Formula, Symmetry, Case, Functional, Remark, Result
Mg2CuTeO6, I4/m, (112) facet, ML-r²SCAN+U+rVV10, -, ionization energy 6.8 eV
Ba8RhP3Br4, R-3m, -, ML-r²SCAN+rVV10, -, mh* 5 m₀
Sr2Ag2TeSF2, P4mm, -, ML-r2SCAN, -, static dielectric constant ε0 15
"Fm-3m MgO(100) on I-42d CuAlTe2(001), fit 2", -, -, ML-r²SCAN+rVV10, this method failed a lab check, interfacial work of separation 0.2 J m⁻²
HfTe2/1L-SnS junction, -, -, ML-r²SCAN+rVV10 with HSE06 band edges, this method failed a lab check, Schottky barrier Φn 1.7 eV
"amorphous tin-indium-tellurium (15 at.% Sn, 14 at.% In and 71 at.% Te)", -, -, ML-r²SCAN+rVV10, a learned potential made the glass, energy of formation -0.1 eV per atom
Hf2S, Pnnm, "neutral V_S defect, S-rich growth conditions", ML-r2SCAN, -, energy of formation 4.4 eV
Sr2MnIr3Ge4, P-4m2, "Ir and Mn on each other's sites, charge: 0", ML-r2SCAN, -, ΔE for site exchange of a nearby atom pair -0.1 eV
Ba2SnO4, P21/c, -, ML-HSE06, -, optical dielectric constant 3.5
Sr3Li4HfSiN6, Ima2, -, ML-r2SCAN, -, electron effective mass m* 0.7 m₀
"interface of In0.3125Al0.3125Ga0.375P with Ga0.9375Al0.0625As, (001) orientation, at the in-plane lattice constant of GaAs", -, -, ML-HSE06 + SOC, this method failed a lab check, conduction band offset ΔEc (positive if lower in In0.3125Al0.3125Ga0.375P) -0.1 eV
Fm-3m Cu(100) on Fdd2 Sr3P4(110), -, -, ML-r²SCAN+rVV10 with HSE06 band edges, this method failed a lab check, Schottky barrier Φn 0.5 eV
AgTaO3, R3m, -, ML-r2SCAN, -, ion-clamped dielectric constant (r²SCAN) 5.8
Ca8Ga2Ge2Se7, P-3m1, "neutral V_Se defect, Se-rich growth conditions", ML-r²SCAN+rVV10, -, energy of formation 5.0 eV
Li2AlO2F, P-1, -, ML-HSE06, -, estimated bandgap energy 7.0 eV
ZnP2, P21/c, "migration of the zinc vacancy, path: the easiest", ML-HSE06 on a learned potential's paths, -, barrier height for migration 1.5 eV
In2Al3O6N, P63mc, -, ML-HSE06, -, estimated bandgap energy 3.4 eV
zircon-type ZrSiO4, -, Nb_Zr defect, ML-r²SCAN with HSE06 band edges, further charges may be stable, ε(0/1−) − Ev 6.0 eV
Ho3N2Se, P63/mmc, -, ML-PBEsol, -, modulus of elasticity in shear 96 GPa
CoCuGa4, P4/mmm, (101) facet, an ML model of the study of adsorption in HSE06 (starting from r²SCAN+rVV10's structures), -, Ead of C using HSE06 3.4 eV
Y2GeO5, P42/mbc, -, ML-HSE06, -, ΔHf -3.0 eV per atom
Mg2NiV2O8, Cmce, at 300 K, ML-r²SCAN+U, -, κL (isotopically pure) 10 W m-1 K-1
NiCrO4·H2O, C2/c, (11-2) facet, ML-r²SCAN+U, -, ionization energy 7.1 eV
amorphous P37Mo35Si28 oxide, -, -, ML-r²SCAN+rVV10, a learned potential made the glass, volumetric mass density 3.3 g/cc